All results below come from a machine-learned surrogate that estimates what the named method would give; none is a calculation or measurement. Some random noise has been added.

In estimated r²SCAN, the relaxed adhesion energy (work per area to split the interface, minimized over which surface keeps the impurity) associated with a layer of Ru(0001) on a substrate of β-YF3-type YF<sub>3</sub>(001) with boron at 8.0 atoms per nm² sandwiched between them (remark: not checked against measurements) is about 0.9 J m-2.
The short answer is that the estimated HSE06 binding energy of the added interstitial for the vacancy-centred Be2V cluster in diamond-cubic Ge (No. 227) after capturing a single zinc interstitial (remark: all defects neutral) is 3.2 eV.
With estimated HSE06, the stepwise interstitial binding energy for a single Sb4V defect in diamond-cubic Ge (Fd-3m) with a single carbon interstitial attached (remark: all defects neutral) is about 0.92 eV.
Estimated r2SCAN+rVV10 predicts the relaxed separation energy per unit area for an overlayer of Sn(100) on wurtzite-type GaN(10-10) with 7.0e14 atoms/cm² of sulfur at the buried interface (remark: this method failed its lab check) to be 1.0 J m-2.
